A fitted model's guesses for real and hypothetical materials (not calculations).

## tetragonal SnMgAg2Te4 (space group I-42m, #121)
ML-r²SCAN+rVV10 results
second-order elastic constant C33: 52 GPa

## triclinic ReLaSr2O6 (space group P-1, #2)
ML-DFT-r2SCAN results
abs(P(EF)): 44.7 %

## Y3Ni2Ge2 (space group Immm)
ML-DFT-r2SCAN results
position of the reflectivity dip: 418 nm

## orthorhombic MnSi2B12 (space group Pnma, #62)
ML-DFT-r2SCAN results
second-order elastic constant C11: 404 GPa

## LaAu3 (space group Fm-3m)
ML-DFT-r2SCAN results
TD derived from the average phonon frequency: 142 K

## orthorhombic NpNiCsSe3 (space group Cmcm, #63)
ML-r²SCAN+rVV10 results
net spin moment: 0.305 μ_B/atom

## monoclinic Sr8CrB4Pd4Ru3 (space group P2/m, #10)
ML-DFT-r2SCAN results
imaginary dielectric function ε2 (interband only) at 1.5 eV: 14.9

## SrGdAgS3 (space group C2/m)
ML-r²SCAN+rVV10 results
DOS effective mass md* of the conduction band: 0.48 m_e

## orthorhombic GaMgF5 (space group C222_1, #20), Si on the Ga site, optimal growth conditions for forming the defect
ML-r²SCAN with HSE06 band edges results
remark: further charges may be stable
formation energy at the VBM for charge state 0: 2.29 eV

## trigonal CoLa2Sr (space group P-3m1, #164)
ML-DFT-r2SCAN results
imaginary dielectric function ε2 (interband only) at 1 eV: 29.6

## rhombohedral Bi2TeSe2 (space group R3m, #160)
ML-r²SCAN+rVV10 results
effective hole mass for density of states calculations: 0.68 m_e

## hexagonal AlY3SbS7 (space group P6_3, #173)
ML-DFT-r2SCAN results
electron effective mass along the c axis: 0.92 m_e

## monoclinic Ga2InF6 (space group C2, #5), at 300 kelvin
ML-r²SCAN+U results
median mean free path (MFP) of heat-conducting phonons: 3.42 nm

## trigonal Bi2Zn3 (space group P-3m1, #164)
ML-DFT-r2SCAN results
net spin moment: 0.000 μ_B/atom

## tetragonal KTeSF5 (space group P4/nmm, #129)
ML-DFT-r2SCAN results
net spin moment: 0.000 μ_B/atom

## Sc2TiC2 (space group R-3m)
ML-DFT-r2SCAN results
absorption cross section per unit volume of a small sphere in water from 700 to 1350 nm: 8.41 μm²/μm³